Machine-learning estimates, not calculations

ML-estimated HSE06 gives Sc on Hf's site next to interstitial N in HfO2 (Pca21) a binding energy (positive if they attract) (Sc_Hf(0) + N_i(+3) → Sc_Hf–N_i(+3)) of 1.2 eV.

ML-predicted HSE06 predicts that a complex of a P atom occupying an O lattice site and a Ti atom occupying a Ge lattice site in alpha-quartz germania (P3<sub>1</sub>21) has a binding energy (positive if they attract) (P_O(-1) + Ti_Ge(0) → P_O–Ti_Ge(-1)) of 0.07 eV.

ML-predicted HSE06 gives a complex of a Mn atom occupying an Al lattice site and interstitial Fe in wurtzite aluminum nitride a binding energy (positive if they attract) (Mn_Al(-1) + Fe_i(0) → Mn_Al–Fe_i(-1)) of 0.48 eV.

surrogate HSE06 predicts that a complex of a Cd atom occupying a Ga lattice site and a Si atom occupying a Ga lattice site in beta-gallium(III) oxide (C2/m) has a binding energy (positive if they attract) (Cd_Ga(-1) + Si_Ga(+1) → Cd_Ga–Si_Ga(0)) of 0.57 eV.

estimated HSE06 predicts that a complex of a substitutional S impurity and interstitial Na in cubic diamond (carbon) has a binding energy (positive if they attract) (Fermi level at the conduction band's bottom) of 3.01 eV.

ML-HSE06 gives a complex of a La atom occupying an In lattice site and an Y atom occupying a Ga lattice site in IGZO (P2/m) (chemically ordered alloy) a binding energy (positive if they attract) (Fermi level at the conduction band's bottom) of 0.05 eV.